Estimated by a model fitted to DFT

The Pt-Ge pair (Pt_Si–Ge_Si) in Si-I was studied in estimated HSE06 (remark: shallow levels aren't counted), where its ε(2+/+) − Ev equals 0.01 eV. Within estimated HSE06, Mo on Hf's site next to Ta on Hf's site in monoclinic HfO2 in P21/c is found to have an E_bind (energy released on pairing) for Mo_Hf⁰ + Ta_Hf⁰ -> (Mo_Hf–Ta_Hf)⁰ of 0.23 eV. F on O's site next to P on O's site in Cu2O in Pn-3m was studied in surrogate HSE06, where its E_bind (energy released on pairing) for neutral pair from neutral constituents equals 0.85 eV. The Cu-C pair (Cu_Si–C_Si) in low quartz (SiO2) was studied in ML-HSE06 (remark: shallow levels aren't counted), where its ε(2-/3-) − Ev equals 5.11 eV. Within estimated HSE06, the Fe-C pair (Fe_i–C_N) in wurtzite AlN (remark: shallow levels aren't counted) is found to have an ε(+/0) − Ev of 2.34 eV. Within ML-HSE06, the F-W pair (F_i–W_Sn) in alpha-SnO is found to have an E_bind (energy released on pairing) for W_Sn²⁺ + F_i⁻ -> (W_Sn–F_i)⁺ of 0.64 eV. Re on Si's site next to vanadium (V, which isn't a vacancy) on Si's site in 4H-SiC in P63mc was studied in surrogate HSE06 (remark: shallow levels aren't counted), where its ε(3+/2+) − Ev equals 0.26 eV. Interstitial Sn diffusion in θ-Al2O3 (doubly positive) was studied in estimated HSE06, where its migration barrier equals 1.26 eV. Vacancy-mediated As diffusion on the Au sublattice in fcc Au was studied in surrogate r2SCAN, where its migration barrier equals 0.36 eV. The Al-Ag pair (Al_Zr–Ag_Hf) in Hf1 O4 Zr1 in Pc (ordered alloy phase) was studied in estimated HSE06 (remark: shallow levels aren't counted), where its Ec − ε(2-/4-) equals 3.53 eV. Interstitial Ni diffusion in zinc-blende InP (singly positive) was studied in surrogate r2SCAN, where its migration barrier equals 0.46 eV. Within ML-predicted HSE06, C on N's site next to Y on Si's site in β-Si3N4 in P63/m is found to have an E_bind (energy released on pairing) for neutral pair from neutral constituents of 1.24 eV. The Zn-Li pair (Zn_Y–Li_Y) in cubic Y2O3 in Ia-3 was studied in surrogate HSE06, where its E_bind (energy released on pairing) for neutral pair from neutral constituents equals 1.27 eV. Within ML-predicted HSE06, the Li-Ga pair (Li_i–Ga_i) in α-GaN (remark: shallow levels aren't counted) is found to have an ε(4+/2+) − Ev of 1.54 eV. The K-Be pair (K_Si–Be_Hf) in Hf1 O4 Si1 in I4_1/amd was studied in estimated HSE06 (remark: shallow levels aren't counted), where its ε(4-/5-) − Ev equals 4.02 eV. Ga on Ca's site next to Sn on Ca's site in CaF2 in Fm-3m was studied in ML-predicted HSE06 (remark: shallow levels aren't counted), where its ε(3+/+) − Ev equals 4.87 eV.